Estimates, from a fitted model

Columns: ML-estimated volume per atom [Å³]; ML-estimated bulk modulus K [GPa]; ML-estimated shear modulus [gigapascals]; ML-estimated linear thermal expansion coefficient [×10⁻⁶ K⁻¹]
NiCa2SO6: 11.71 99 47.7 12.7
Ba2Br2Cu2O6Te: 18.89 45.4 21.4 14.3
C6Ag6InO4N: 15.50 45.0 16.9 16.7
FeNdSi3: 16.51 115 69 12.0
Ni3KSe2: 18.52 49.4 22.9 26.0
Ba3H4C4S4Cl4 (space group Pbcn): 21.0 19.8 9.1 23.3
NiGa3Ce: 18.13 90 47.8 14.2
Sr5O3: 29.0 37.5 13.5 23.4
Cs2KDyF6: 21.0 32.4 16.0 27.9
Tl3Nb4NaAs2O17: 15.09 66 34.3 10.7
CuTeH10C3N2: 10.65 14.0 7.9 25.9
Cu2SrP2O8: 12.49 64 32.1 9.2
ZrCsF5: 17.58 21.3 12.4 23.7
BiGaSeCl4 (space group I-4): 28.9 18.1 8.3 19.9
Re2Mg: 16.43 208 77 7.0
AlZnAsS: 21.3 75 37.6 6.4
Mo2YbNaO8: 13.38 88 38.7 9.9
NiFe2As2H2O10 (space group P21/c): 10.75 89 47.8 8.7
CsCu3Te2: 26.1 30.6 14.5 27.9
K9Nd3B7H3O21: 13.97 53 23.0 17.9
Sn2MgF6: 15.82 22.7 16.3 20.8
Pb2Bi2O7: 14.48 133 55 10.5
Mo3Nd2H2Se2O17: 13.43 63 26.3 14.8
La6Si5O19: 13.35 113 54 8.8